Q: What does ML-r2SCAN+rVV10 give for the RuB$_{2}$ (210)–Ni (111) interface (remark: this method failed a lab check)?
A: The W$_{sep}$ is 3.92 J/m².

Q: What does ML-r2SCAN with HSE06 band edges give for Nb on Si's site in BeSiAsP in I212121 (remark: further charges may be stable)?
A: The (0/−1) CTL above the VBM is 1.31 eV.

Q: What does ML-r2SCAN give for the (01$\bar{1}$3) surface plane of HfSi$_{2}$N$_{4}$ in P$\bar{3}$m1?
A: The ionization potential is 5.61 eV.

Task: estimate the ML-r2SCAN+rVV10 result for amorphous Sn66Ga25Al9 oxide (remark: a learned potential made the glass).
Answer: density 6.12 g/cc

Task: estimate the ML-r2SCAN result for the (1 0 1) surface plane of La$_{4}$Zn$_{3}$Bi$_{8}$ in I$\bar{4}$2m.
Answer: E$_{surf}$ 0.65 J/m²

Q: What does ML-r2SCAN+rVV10, averaged at 300 K give for Sr$_{4}$HfZr$_{3}$O$_{12}$ in C2?
A: The average effective mass of holes is 3.4 m_0.

Q: What does ML-r2SCAN+rVV10 give for C14H8Li2O4 in P21/c (remark: without LO-TO splitting)?
A: The ω$_{max}$(Γ) is 3326 cm-1.

Task: estimate the ML-HSE06 with spin–orbit coupling result for the Al$_{0.5}$Ga$_{0.5}$As$_{0.5625}$P$_{0.4375}$/ZnTe interface grown on Al$_{0.5}$Ga$_{0.5}$As$_{0.25}$Sb$_{0.75}$(001) (remark: this method failed a lab check).
Answer: valence band lineup (Al$_{0.5}$Ga$_{0.5}$As$_{0.5625}$P$_{0.4375}$ measured from ZnTe) -0.03 eV

Task: estimate the ML-r2SCAN result for ZrCr2 on Si(111), with segregated Ga.
Answer: specific interface energy γ$_{i}$ -0.23 J/m²

Q: What does ML-r2SCAN give for PdFe$_{2}$Ga$_{2}$ in C2/m?
A: The unscreened plasma frequency is 5.21 eV.

Task: estimate the ML-r2SCAN+rVV10 result for amorphous Si$_{0.65}$Hf$_{0.23}$Al$_{0.12}$O$_{1.094}$N$_{0.564}$ (remark: a learned potential made the glass).
Answer: energy of formation -2.43 eV atom⁻¹

Q: What does ML-HSE06 with spin–orbit coupling give for In0.375Ga0.625P/In0.5625Al0.4375P on GaAs0.625P0.375(001) (remark: this method failed a lab check)?
A: The conduction band lineup (In$_{0.5625}$Al$_{0.4375}$P measured from In$_{0.375}$Ga$_{0.625}$P) is -0.16 eV.